Estimates, from a fitted model

For each compound: ML-estimated Knoop hardness [GPa]; ML-estimated Debye temperature [K]; ML-estimated atomic volume [Å³]; ML-estimated enthalpy of formation [eV/atom]; ML-estimated thermal conductivity [W/m·K]
tetragonal V$_5$SiP$_2$ [No. 140], 12.4 569 12.97 -0.8 12.0
CO$_4$Zn$_2$, 4.31 396 10.99 -1.7 2.51
V$_2$Ti, 4.03 293 15.28 -0.04 16.1
CoMoC2, 17.1 638 9.44 -0.06 28.6
rhombohedral Y$_6$Al$_4$O$_{15}$ [No. 146], 9.6 571 13.08 -3.8 5.9
Ga$_2$LiP$_2$H$_9$O$_{11}$, 2.81 408 9.69 -1.6 1.50
Ti$_{0.94}$Hf$_{0.06}$C, 29.1 871 10.72 -1.0 36.4
TmSiIr$_3$, 9.1 303 15.69 -0.9 9.5